* scheelite-type KIO4, substitutional F impurity at the O site: ML-HSE (remark: further charges may be stable) trap level Et − Ev (+1/0) 2.42 eV